# Predictions of a model fitted to DFT

1. Ca4Cu4PtSn (C2/c, monoclinic): ML-DFT (r2SCAN) reflectivity at 633 nm 59.0 %
2. CoNiRh6 (Fm-3m, cubic): ML-DFT (r2SCAN) reflectivity at 633 nm 79.4 %